# Values estimated by a neural network for possibly hypothetical materials

1. trigonal Fe5Ti3MgHf2N7 [P-3m1]: ML-r²SCAN plasma frequency ωp 2.35 eV
2. triclinic Pr2Si4Ir3Rh [P-1]: ML-r²SCAN plasma frequency ωp 3.50 eV
3. orthorhombic Pd7Fe7Zr4 [Fmmm]: ML-r²SCAN plasma frequency ωp 2.95 eV
4. ZrMn2Ga19Co2Mo [P21]: ML-r²SCAN plasma frequency ωp 2.03 eV
5. rhombohedral ZnCu2Zr3 [R32]: ML-r²SCAN plasma frequency ωp 2.43 eV
6. monoclinic V2TaTe6 [C2/m]: ML-r2SCAN+rVV10 plasma frequency ωp 1.60 eV
7. tetragonal RuTi2Si2 [P4/mbm]: ML-r²SCAN plasma frequency ωp 2.43 eV
8. orthorhombic MnPrGe [Pnma]: ML-r²SCAN plasma frequency ωp 1.45 eV
9. YCu6Fe2 [P3]: ML-r²SCAN plasma frequency ωp 3.24 eV
10. orthorhombic In8AuLa4 [Pmm2]: ML-r²SCAN plasma frequency ωp 2.88 eV
11. Ca3Ga2Si2 [Immm]: ML-r²SCAN plasma frequency ωp 2.81 eV
12. cubic In2Ni [Fm-3m]: ML-r²SCAN plasma frequency ωp 7.61 eV
13. orthorhombic GaCd3La8 [Cmc2_1]: ML-r²SCAN plasma frequency ωp 1.67 eV
14. orthorhombic Ga6IrRu5 [Immm]: ML-r²SCAN plasma frequency ωp 6.16 eV
15. TiZn4GaRh5 [Cmme]: ML-r²SCAN plasma frequency ωp 3.61 eV
16. trigonal Sc5CAs2 [P-3]: ML-r²SCAN plasma frequency ωp 1.82 eV